Compound; Symmetry; Case; Theory; Remark; Result
Mn₈Al; #148; -; ML-r2SCAN; -; bulk modulus 74 GPa
Zn₄SeTe₃; #141; -; ML-r²SCAN+rVV10; -; mean lattice thermal conductivity with one isotope of each element at 300 K by the Boltzmann equation in r2SCAN 6 W/(m K)
Al₂O₃ with a crystalline Mo₃VN₄ metal gate, with 7 interfacial O atoms per nm²; -; -; ML-r2SCAN; a learned potential made the glass; unrelaxed work of separation 2.7 J/m²
YLuO₃/LaScO₃, pseudomorphic on AgNbO₃(001); -; -; an ML model of a dielectric-dependent hybrid + SOC; this method failed a lab check; electron barrier from the first layer into the second -0.6 eV
NaIrIn₅(1 0 2); #123; -; ML-r2SCAN; -; surface energy 0.7 J/m²
SrY₂P₈N₁₆; #148; P self-interstitial (Pᵢ), under the most favorable growth conditions for the defect; ML-r²SCAN with HSE06 band edges; further charges may be stable; formation energy with Fermi level in mid gap 5.1 eV
CaAl₂SnAs₄; #121; antisite Sn on the Al sublattice (Sn_Al); ML-r²SCAN+rVV10 with HSE06 band edges; further charges may be stable; transition level above valence band (+1/0) 1.3 eV
Hf₅Al₅C₄N₄F₂; #115; -; ML-r2SCAN; -; formation energy -1.5 eV per atom
LiGe₂N₃(10-10); #169; -; ML-r2SCAN; -; ionization potential 5.4 eV
ZnGa₂Si₂O₈; #64; -; ML-r2SCAN; -; shear modulus 58 GPa
Lu₂₀Cu₃Ag₉O₄₈; #2; neutral O vacancy defect (Vac_O), under oxygen-rich conditions; ML-r²SCAN+U; -; formation energy 0.7 eV
Rb₃Na₆AlAs₄; #157; -; ML-r²SCAN+rVV10; -; bulk modulus 22 GPa
ThB₂O₅; #14; Th/B site exchange, charge: 0; ML-r2SCAN; -; energy to exchange two nearby atoms 6.4 eV
LaₓY₁₋ₓLuO₃ (x = 0.5)/SrZrₓHf₁₋ₓO₃ (x = 0.75), pseudomorphic on SrHf₀.₅Ge₀.₅O₃(001); -; -; an ML model of a dielectric-dependent hybrid + SOC; this method failed a lab check; hole barrier from the first layer into the second 1.0 eV
Ba₂SnSi₂O₈; #100; -; ML-r²SCAN+U; -; shear modulus 41 GPa
Sc₀.₈Nd₀.₂O₁.₅/4H-SiC stack; -; -; ML-r²SCAN with hybrid band edges; "a learned potential made the glass; this method failed a lab check; 4f levels left out"; electron barrier 0.4 eV
Ca₂CrO₄; #139; -; ML-r²SCAN+U and HSE06; -; electronic permittivity 4.8
RbAgBr2; Cmcm; (151) surface; ML-r2SCAN; -; surface energy 0.2 J/m²
Zn₃₂Ta₁₅SbO₇₂(21-30); #143; -; ML-r2SCAN; -; ionization potential 6.6 eV
CdBeTe₂; #115; -; ML-r²SCAN+rVV10; -; mean electron effective mass 0.3 electron masses
YPO₃(1 0 0); #62; -; ML-r²SCAN+U+rVV10; -; surface energy 0.7 J/m²
Ba₂ZnAl(11-20); #160; -; ML-RPBE; -; adsorption energy of NH2 by RPBE -0.9 eV
VRu₄Si₃; #229; Ru diffusion via vacancies, path: the easiest; ML-r²SCAN on a learned potential's paths; -; migration barrier 3.0 eV
V₃Ge₄Ir₁₁; #38; -; ML-r2SCAN; -; formation energy -0.3 eV per atom
Fe₃(VO₄)₂(OH)₅·2H₂O; #1; -; ML-r²SCAN+U+rVV10 and HSE06; -; static dielectric constant 11
AgBr(110) on a SiC(110) [F-43m] substrate; -; -; ML-r²SCAN+rVV10; this method failed a lab check; work of separation 1.6 J/m²
Al₀.₈Sc₀.₂O₁.₀₉N₀.₂₇/GaN stack; -; -; ML-r²SCAN with hybrid band edges; "a learned potential made the glass; this method failed a lab check"; electron barrier 2.0 eV
non-crystalline Ta-Ga-Si-O (cation ratio Ta:Ga:Si = 79:15:6); -; -; ML-r²SCAN+rVV10; a learned potential made the glass; formation energy -2.9 eV/atom
Cs₄TePd₂Se₃₄; #117; -; ML-r²SCAN+rVV10; -; mean lattice thermal conductivity with one isotope of each element at 300 K by the Boltzmann equation in r2SCAN 0.30 W/(m K)
KTa₃O₆(SeO₃)₂(0001); #155; -; ML-r2SCAN; -; ionization potential 5.9 eV
InAs₁₋ₓPₓ (x = 0.75)/In₀.₀₆₂₅Al₀.₉₃₇₅As₀.₇₅Sb₀.₂₅, pseudomorphic on In₀.₇₅Al₀.₂₅As(001); -; -; ML-HSE06 + SOC; this method failed a lab check; hole barrier from the first layer into the second -0.2 eV
amorphous As86Si14 oxide; -; -; ML-r²SCAN+rVV10; a learned potential made the glass; density 3.8 g/cm³